Surrogate-model predictions

crystal	method	work of separation [J/m²]
NiB(111) on YP(100)	ML-r²SCAN+rVV10	1.66